ML-r2SCAN meta-GGA gives Sr2Ga3Cu (Fmmm) a wavelength of the reflectance dip of 449 nm.

ML-r2SCAN meta-GGA gives CuScMg6 (P4/mmm) a wavelength of the reflectance dip of 530 nm.

ML-r2SCAN meta-GGA predicts that YTa8Co7B18 (R3m) has a wavelength of the reflectance dip of 494 nm.

ML-r2SCAN meta-GGA predicts that Mg2PdGa3 (P63/mmc) has a wavelength of the reflectance dip of 577 nm.

ML-r²SCAN+rVV10 gives BaY4Ni3N4 (R-3m) a wavelength of the reflectance dip of 494 nm.

ML-r2SCAN meta-GGA predicts that VMnTiZn (F-43m) has a wavelength of the reflectance dip of 492 nm.

ML-r2SCAN meta-GGA predicts that LaHf2Pt (P4mm) has a wavelength of the reflectance dip of 506 nm.

ML-r2SCAN meta-GGA predicts that YAu8Al4 (I4/mmm) has a wavelength of the reflectance dip of 446 nm.

ML-r2SCAN meta-GGA gives AgCuAu (C2/m) a wavelength of the reflectance dip of 426 nm.

ML-r2SCAN meta-GGA predicts that InU4Ge (C2/m) has a wavelength of the reflectance dip of 519 nm.

ML-r2SCAN meta-GGA gives ScIrTeAl (F-43m) a wavelength of the reflectance dip of 568 nm.

ML-r2SCAN meta-GGA predicts that Ba2MnIrS6 (Fm-3m) has a wavelength of the reflectance dip of 559 nm.

ML-r2SCAN meta-GGA predicts that Ca3Th2Sc2Cu3Sn5 (P4/mmm) has a wavelength of the reflectance dip of 485 nm.

ML-r2SCAN meta-GGA predicts that Sr3Nb3InIrC5 (R-3c) has a wavelength of the reflectance dip of 522 nm.

ML-r2SCAN meta-GGA gives Sc2PtZn (Fm-3m) a wavelength of the reflectance dip of 487 nm.

ML-r2SCAN meta-GGA gives LiTi9InAg2Sb2 (Cmcm) a wavelength of the reflectance dip of 465 nm.

ML-r2SCAN meta-GGA predicts that ScZrAu2 (Pm) has a wavelength of the reflectance dip of 421 nm.

ML-r2SCAN meta-GGA predicts that La10Fe6Co4Ge10C5 (R-3m) has a wavelength of the reflectance dip of 544 nm.

ML-r²SCAN+rVV10 predicts that La2CuBi4 (P-4m2) has a wavelength of the reflectance dip of 606 nm.

ML-r2SCAN meta-GGA gives V4CuLaC2 (P4/mmm) a wavelength of the reflectance dip of 479 nm.

ML-r2SCAN meta-GGA predicts that Ca2CdN (C2/m) has a wavelength of the reflectance dip of 506 nm.

ML-r2SCAN meta-GGA predicts that Rh2CuSn2 (Pmma) has a wavelength of the reflectance dip of 450 nm.

ML-r2SCAN meta-GGA predicts that Ca2Cu3AgSb4 (P-4m2) has a wavelength of the reflectance dip of 685 nm.

ML-r2SCAN meta-GGA gives Y4NiAgAs4 (P4mm) a wavelength of the reflectance dip of 526 nm.